formula	space group	method	maximum piezoelectric energy-harvesting figure of merit (FOM) [GPa]
Bi₄Pt₃O₁₂	Pc, no. 7	ML-r2SCAN	2.9
Cd3Te2S	Cc	ML-r²SCAN+rVV10 and r²SCAN	0.3
Sr₂BiGaS₅	Cmc2₁, no. 36	ML-r2SCAN	0.7
AgFeRhF₆	P312, no. 149	ML-r²SCAN+U and HSE06	0.4
CaAl₂SiO₆	C2, no. 5	ML-r²SCAN+U and HSE06	0.4
CaCrP2O7	P21	ML-r²SCAN+U and HSE06	2.5
AgAlTeS	I2₁2₁2₁, no. 24	ML-r²SCAN+rVV10 and r²SCAN	1.3
NaZnInS₃	R3m, no. 160	ML-r2SCAN	1.4
Bi₄Sb₂Te₃S₁₀O₆	P1, no. 1	ML-r²SCAN+rVV10 and r²SCAN	2.1
K₅WO₄N	Cmc2₁, no. 36	ML-r2SCAN	0.5
Sr₂BiO₂(AsO₄)	Cmc2₁, no. 36	ML-r2SCAN	1.0
SrHfBe₂Cr₂O₉	I4̄, no. 82	ML-r²SCAN+U and HSE06	3.0
SrAc2Te4	I-42d	ML-r²SCAN+rVV10 and r²SCAN	0.6
ZrTeO₂(O₂)	Cm, no. 8	ML-r2SCAN	15.4
Ga₂MoO₅	P2₁, no. 4	ML-r2SCAN	1.9
Ag₂GaAcO₄	P1, no. 1	ML-r2SCAN	3.7